Estimates for ideal, clean interfaces

## face-centered cubic Pt(111) with a hexagonal Cd(10-10) overlayer
ML-predicted r2SCAN+rVV10 results
work of separation: 2.95 J/m²

## cubic V3Ge(110) with a cubic TmMg(100) overlayer
ML-predicted r2SCAN+rVV10 results
work of separation: 3.28 J/m²

## cubic ZrC(100) with an orthorhombic CoB(001) overlayer
ML-predicted r2SCAN+rVV10 results
work of separation: 3.15 J/m²

## CuZn(110) deposited on MnP-structured PtSi(210)
ML-predicted r2SCAN+rVV10 results
remark: this method has passed no lab check, and failed one on pairs that react
work of separation: 2.38 J/m²

## rhombohedral InSe(0001) with a tetragonal PdHg(101) overlayer
ML-predicted r2SCAN+rVV10 results
remark: this method failed a lab check: work of separation
work of separation: 0.57 J/m²

## Cmcm ScSi(010) on Fd-3m NdPt2(110)
ML-predicted r2SCAN+rVV10 results
work of separation: 3.21 J/m²

## cubic La2Hf2O7(110) with a loellingite FeAs2(010) overlayer
ML-predicted r2SCAN+rVV10 results
work of separation: 0.49 J/m²

## hexagonal WSe2(0001) with a rhombohedral MgB9N(0001) overlayer
ML-predicted r2SCAN+rVV10 results
work of separation: 0.44 J/m²

## cubic ScPt(111) with a cubic TiIr3(111) overlayer
ML-predicted r2SCAN+rVV10 results
work of separation: 3.77 J/m²

## tetragonal BaNb4O6(001) with a tetragonal TiAl(101) overlayer
ML-predicted r2SCAN+rVV10 results
work of separation: 1.9 J/m²

## Ni(111) deposited on calcite-structured CaCO3(10−14)
ML-predicted r2SCAN+rVV10 results
remark: this method failed a lab check: a work of adhesion's change between two substrates
work of separation: 0.87 J/m²

## rhombohedral Sb2TeSe2(0001) with a rhombohedral Sb(0001) overlayer
ML-predicted r2SCAN+rVV10 results
remark: this method failed a lab check: work of separation
work of separation: 0.36 J/m²

## Fm-3m YB12(110) on Pm-3n W(100)
ML-predicted r2SCAN+rVV10 results
work of separation: 5.2 J/m²

## orthorhombic Si2N2O(100) with a cubic Yb(111) overlayer
ML-predicted r2SCAN+rVV10 results
remark: this method failed a lab check: work of separation
work of separation: 3.52 J/m²

## Fd-3m Ti2C(100) on Fmmm Cs2P3(111)
ML-predicted r2SCAN+rVV10 results
remark: this method failed a lab check: work of separation
work of separation: 2.01 J/m²

## orthorhombic Pd2B(101) with a tetragonal PdHg(101) overlayer
ML-predicted r2SCAN+rVV10 results
work of separation: 2.47 J/m²

## orthorhombic HfSi(001) with an orthorhombic Ti3B4(001) overlayer
ML-predicted r2SCAN+rVV10 results
work of separation: 3.13 J/m²

## I41/amd Sn(100) on I-42d ZnGeAs2(101)
ML-predicted r2SCAN+rVV10 results
remark: this method failed a lab check: work of separation
work of separation: 0.63 J/m²

## Cmcm Pd3Te2(010) on Fm-3m Rb2S(110)
ML-predicted r2SCAN+rVV10 results
remark: this method failed a lab check: work of separation
work of separation: 0.76 J/m²

## Nb(110) deposited on FeB-structured TiSi(001)
ML-predicted r2SCAN+rVV10 results
remark: this method has passed no lab check, and failed one on pairs that react
work of separation: 3.69 J/m²

## P42/mnm MoO2(100) on Pna21 ZnSiN2(010)
ML-predicted r2SCAN+rVV10 results
remark: this method failed a lab check: work of separation
work of separation: 1.85 J/m²

## tetragonal La2Pd2O5(110) with a rhombohedral La4Ti3O12(0001) overlayer
ML-predicted r2SCAN+rVV10 results
work of separation: 1.73 J/m²

## orthorhombic Ba2In2O5(100) with a tetragonal V3B2(100) overlayer
ML-predicted r2SCAN+rVV10 results
remark: this method failed a lab check: work of separation
work of separation: 5.07 J/m²

## hexagonal InGaO3(10-10) with a monoclinic TiO(20-1) overlayer
ML-predicted r2SCAN+rVV10 results
remark: this method failed a lab check: work of separation
work of separation: 2.12 J/m²